Values estimated by a neural network for real and hypothetical materials (not simulated directly).

* Zr₃RhPd₂Zn₃ [P6̄2m]: ML-DFT-r2SCAN ħω_p 3.26 eV
* ScSb3O6(PO4)2 [R-3m]: ML-DFT-HSE06 predicted band gap 4.53 eV
* Ca₁₆CoNi₁₄Bi₂Ir₇ [I4/mmm]: ML-DFT-HSE06 predicted band gap 0.00 eV
* non-crystalline Hf₀.₆₈W₀.₂₉La₀.₀₃O₂.₂₇: ML-r²SCAN+rVV10 (remark: a learned potential made the glass) Young modulus 93 GPa